ML estimates for real and hypothetical materials.

With ML-r2SCAN+U, we obtain for MgMn2MoO6 (P-1) a hole mass of 4.7 m₀.